Estimates for ideal, clean interfaces

{"compound": "cubic TiN(100) on an orthorhombic FeAl3Si2(100) substrate", "method": "ML-r2SCAN+rVV10", "work of interfacial separation [J/m2]": 1.49}